Machine-learning estimates for known or invented materials.

[ML-r2SCAN+rVV10] CuB2O4 in Pbcn, (001) surface: IP = 6.67 eV
[ML-r2SCAN+rVV10] C3Sb5As in C2/m, (001) surface: E_vac − EF = 4.30 eV
[ML-DFT (r2SCAN)] Pb2TcO3 (lead technetium oxide) in Immm: incompressibility = 92 GPa
[ML-DFT (r2SCAN)] Ce2CoSe4 (cerium cobalt selenide) in P2_1, (102) surface: IP = 4.59 eV
[an ML model of the study of adsorption in HSE06+D4 (starting from r2SCAN's structures)] Y8Lu12Ge40Rh5 in Pm, (100) surface: O* adsorption energy ΔE_ads (hybrid DFT, HSE06+D4) = -1.32 eV
[ML-DFT (r2SCAN)] ScCu4Ni intermetallic in P-1: formation energy = -0.18 eV per atom
[an ML model of a dielectric-dependent hybrid + SOC] β-Al0.75In0.25GaO3–β-Al0.75In0.5Ga0.75O3 heterointerface grown on β-Al0.5Ga1.5O3(001) (remark: this method failed a lab check): conduction-band offset (β-Al0.75In0.5Ga0.75O3 minus β-Al0.75In0.25GaO3) = -0.42 eV
[ML-DFT (r2SCAN)] crystalline Ir3Ag/hafnium oxide interface (remark: a learned potential made the glass; this method failed a lab check): effective work function = 4.88 eV
[ML-r2SCAN+rVV10] CsRbCdI4 in P21: CBM effective mass = 0.46 m_e
[ML-DFT (r2SCAN)] Zn2Be3Te5 (zinc beryllium telluride) in P2_1: electronic dielectric permittivity εel (r2SCAN meta-GGA) = 7.19
[ML-r2SCAN+rVV10 with HSE06 band edges] tungsten disilicide (110)/single-layer tin disulfide junction (remark: this method failed a lab check): n-SBH = 0.37 eV
[ML-DFT (r2SCAN)] W-Fe-B amorphous alloy (40 at.% Fe and 12 at.% B, balance W) (remark: a learned potential made the glass): per-atom formation energy = 0.27 eV per atom
[ML-DFT (r2SCAN)] Sc3Sn in Pm-3n, Sn and Sc on each other's sites, charge: 0: formation energy of a close antisite pair = 2.14 eV
[ML-DFT (r2SCAN)] Sr2CaMoN4 (strontium calcium molybdenum nitride) in Pmn2_1, (100) surface: IP = 2.83 eV
[ML-r2SCAN+rVV10] Fm-3m Co2MnSi(110) on Imma Zn2SnO4(100) [spinel (110)] (remark: this method failed a lab check): work of separation W_sep = 1.90 J/m2
[ML-DFT (r2SCAN)] YBO3 in R-3m, 300 K: phonon thermal conductivity of the isotopically pure crystal = 6.1 W/m·K